Estimates, from a fitted model

Columns: ML-estimated index of refraction; ML-estimated energy gap [eV]
BaSn2O5: 2.0, 3.46
NaGaH2CO5: 1.6, 5.68
Al2GeO5 (Pnnm): 1.7, 6.98
Fe0.24Cr1.76O3 (R-3c, #167): 2.5, 2.35
KErCl4: 1.6, 6.50
RbCd4P3: 3.5, 1.06
AlS: 2.5, 2.64
BaNb2(H4O3)6: 1.6, 4.71
CsGeBO4: 1.7, 5.62
B4CBr6O: 1.8, 4.13
Te3Mo2Se4Cl8O2: 2.6, 1.71
KSn2BiO6: 2.1, 3.10
Ca2Ru2GeSiO10: 2.1, 1.37
Bi1.9In0.1TeSe2: 5.6, 0.38
RbSrCl3 (Pnma, #62): 1.6, 7.57
CdCrO5H2: 2.0, 2.59
NaRb2AlCS5: 1.9, 3.58
MgTa2Se6: 3.6, 0.59
Cu3S4F: 2.7, 1.51
PCl5 (P63/mmc, #194): 1.8, 3.60
Rb2NaTiAg2F10: 1.5, 3.19
CoH14O11P: 1.5, 3.86
Ba2Fe10O17: 2.3, 2.03
KFe5Si3Se2S10: 2.6, 1.33
KC2IN2 (R-3, #148): 1.6, 4.97
Rb4CoNF3: 1.6, 2.30
BaCa2P2O8 (R-3, #148): 1.7, 7.26
GaBiSCl4: 2.0, 2.90
NH4I: 1.8, 4.47
Rb4SnTe3: 2.2, 1.95
Sr2MgAg4P2S10: 2.4, 2.56
LiAlCl3.4F0.6: 1.5, 7.51